At the ML-r²SCAN level, one calcium and one strontium atom with their lattice sites swapped in SrCaCd2F8 (I-4m2) (charge: 0) shows a swap energy ΔE_swap for two nearby atoms of -0.1 eV. According to ML-r²SCAN, one potassium and one strontium atom with their lattice sites swapped in K3Sr2SbO6 (C2/m) (charge: 0) has a swap energy ΔE_swap for two nearby atoms of 0.7 eV. According to ML-r²SCAN, one cobalt and one erbium atom with their lattice sites swapped in La6Er3Sc8Ga14Co9 (P1) (charge: 0) has a swap energy ΔE_swap for two nearby atoms of 2.3 eV. At the ML-r2SCAN+rVV10 level, one germanium and one copper atom with their lattice sites swapped in CuGeTe3 (C2/m) (charge: 0) shows a swap energy ΔE_swap for two nearby atoms of 0.9 eV. According to ML-r²SCAN, one magnesium and one zirconium atom with their lattice sites swapped in MgZrN2 (Pnma) (charge: 0) has a swap energy ΔE_swap for two nearby atoms of 1.1 eV. According to ML-r²SCAN, one copper and one indium atom with their lattice sites swapped in Cu3In (Pmmn) (charge: 0) has a swap energy ΔE_swap for two nearby atoms of 0.6 eV. According to ML-r²SCAN, one yttrium and one nickel atom with their lattice sites swapped in Y3Ni2Si4 (C2/m) (charge: 0) has a swap energy ΔE_swap for two nearby atoms of 3.8 eV. According to ML-r²SCAN, N and Se on each other's sites in Ca4P6N12Se (I-43m) (charge: 0) has a swap energy ΔE_swap for two nearby atoms of 4.8 eV. According to ML-r²SCAN, Ge and O on each other's sites in OGe12 (Im-3) (charge: 0) has a swap energy ΔE_swap for two nearby atoms of 2.7 eV. At the ML-r²SCAN level, one manganese and one platinum atom with their lattice sites swapped in Mn9Nb4In2Pt12 (R-3) (charge: 0) shows a swap energy ΔE_swap for two nearby atoms of 0.4 eV. According to ML-r2SCAN+rVV10, one silicon and one oxygen atom with their lattice sites swapped in Ta2SiO7 (P2) (charge: 0) has a swap energy ΔE_swap for two nearby atoms of 9.7 eV. According to ML-r²SCAN, Ti and C on each other's sites in Ti6MnNb2Mo3C8 (C2/m) (charge: 0) has a swap energy ΔE_swap for two nearby atoms of 5.6 eV. According to ML-r2SCAN+rVV10, one silicon and one sulfur atom with their lattice sites swapped in SiS2 (P4_2/nmc) (charge: 0) has a swap energy ΔE_swap for two nearby atoms of 4.9 eV. According to ML-r²SCAN, one barium and one palladium atom with their lattice sites swapped in Ba2Pd5Sn4 (Fmmm) (charge: 0) has a swap energy ΔE_swap for two nearby atoms of 2.7 eV. At the ML-r²SCAN level, one aluminum and one gold atom with their lattice sites swapped in Sr3Au4Al7 (C2/m) (charge: 0) shows a swap energy ΔE_swap for two nearby atoms of 0.3 eV. According to ML-r²SCAN, one silicon and one copper atom with their lattice sites swapped in SrCu4Si12 (Im-3) (charge: 0) has a swap energy ΔE_swap for two nearby atoms of 1.1 eV.